Estimates for ideal, clean interfaces

We ran ML-estimated r2SCAN+rVV10 on hexagonal WC(11-20)/face-centered cubic Rh(100) and found that its work of separation (WoS) is 5.15 J/m².
When I41/amd TiO2(101) on R-3 CaSnF6(01-12) is calculated with ML-estimated r2SCAN+rVV10, the work of separation (WoS) is 0.66 J/m².
We ran ML-estimated r2SCAN+rVV10 on tetragonal PdHg(101)/cubic ScPt<sub>3</sub>(110) and found that its work of separation (WoS) is 2.81 J/m².
When tetragonal NbRu(101)/hexagonal AgCoO<sub>2</sub>(10-10) is calculated with ML-estimated r2SCAN+rVV10 (remark: this method failed a lab check: work of separation), the work of separation (WoS) is 3.03 J/m².